Task: estimate the ML-r2SCAN, over all directions result for HfGeTe4 in Cmc21.
Answer: conduction-band effective mass 0.42 mₑ

Q: What does ML-r2SCAN meta-GGA give for Cr2WMo2O12 in Cc, No. 9?
A: The conduction-band effective mass is 6.3 mₑ.